Task: estimate the ML-HSE06 result for Cs7K8Rb3Bi4As2 (No. 155).
Answer: estimated bandgap energy 0.7 eV

Task: estimate the ML-r2SCAN with HSE06's shift result for Si0.4Na0.27La0.24Ca0.09O1.385 glass (remark: a learned potential made the glass; this method failed a lab check).
Answer: estimated Tauc band gap 6.0 eV

Q: What does ML-r2SCAN+rVV10 give for Y6IrTe5 (No. 12)?
A: The compression modulus is 59 GPa.

Task: estimate the ML-r²SCAN result for Li solute in Ag at 850 K.
Answer: free energy of solute segregation to grain boundaries -0.1 eV

Task: estimate the ML model of a learned potential result for amorphous Te20Sb22Si20S38.
Answer: ρ_mass 3.5 g/cm^3

Task: estimate the ML-r²SCAN result for Hf3VY4 (No. 156).
Answer: compression modulus 60 GPa

Q: What does ML-r2SCAN+rVV10 with HSE06 band edges give for anatase-type TiO2(101) covered by La(111)?
A: The n-type Schottky barrier is 0.1 eV.

Q: What does ML-r²SCAN give for Mg in Al at 900 K?
A: The free energy of solute segregation to grain boundaries is -0.3 eV.

Task: estimate the ML-r2SCAN+rVV10 with HSE06 band edges result for Pt(001) on Y2SiO5(001) (X2 oxyorthosilicate structure).
Answer: n-type Schottky barrier 4.1 eV

Q: What does ML-r²SCAN give for a dilute Si solute in Ge (P63/mmc)?
A: The enthalpy of solution from the pure element is 0.3 eV.

Q: What does ML-r²SCAN give for Be4Sn2O7 (No. 186)?
A: The compression modulus is 155 GPa.

Q: What does ML-r2SCAN+rVV10 give for the (140) surface plane of As4Se4 (No. 14)?
A: The γ_surf is 0.2 J m⁻².

Task: estimate the ML-r²SCAN result for EuSnTeO6 (P312).
Answer: compression modulus 103 GPa

Task: estimate the ML-r²SCAN result for the (101) surface plane of Ca2Cu (No. 62).
Answer: E_vac − EF 2.8 eV

Task: estimate the ML-HSE06 result for Sm(U) in K2UO4 (No. 139) (remark: further charges may be stable; 4f levels left out).
Answer: (0/-) acceptor level above the valence band 1.3 eV

Q: What does ML-r²SCAN give for the (0001) surface plane of BaCa2N2 (No. 194)?
A: The ionization energy is 1.8 eV.

Task: estimate the ML-r²SCAN result for the (110) surface of MnFe4Al3 (Im-3m).
Answer: ΔE_O* (r2SCAN) -1.3 eV

Q: What does ML-r2SCAN+rVV10 give for Pb3As2Te6 (No. 70)?
A: The compression modulus is 36 GPa.

Q: What does ML-r²SCAN give for the (20-1) surface plane of Mn2Au3 (No. 12)?
A: The γ_surf is 1.2 J m⁻².

Q: What does ML-r²SCAN give for LaSiMgOxNy glass (La:Si:Mg = 48:46:6, O:N = 67:33) (remark: a learned potential made the glass)?
A: The estimated band gap including tail states is 3.1 eV.

Task: estimate the ML-HSE06 with spin–orbit coupling result for In0.4375Ga0.5625As/Zn0.125Mg0.875Se on Zn0.375Cd0.625Se(001) (remark: this method failed a lab check).
Answer: conduction-band edge of Zn0.125Mg0.875Se above that of In0.4375Ga0.5625As 1.0 eV

Task: estimate the ML-r²SCAN result for HfTaAg (No. 70).
Answer: elastic shear modulus 52 GPa

Task: estimate the ML-r²SCAN result for the (100) surface plane of Ba4Zr25O40 (No. 10).
Answer: E_vac − EF 2.5 eV

Q: What does an ML model of the study of adsorption in HSE06 (starting from r2SCAN's structures) give for the (210) surface plane of ZnAl7 (No. 225)?
A: The sulfur adsorption energy calculated with the HSE06 hybrid functional is -1.7 eV.